RbMg(CO3)F (P-6c2) | ML-r²SCAN+U | largest phonon band gap 322 cm^-1
Cs<sub>3</sub>Bi<sub>2</sub>V<sub>3</sub>O<sub>12</sub> (R3c) | ML-r2SCAN | largest phonon band gap 231 cm^-1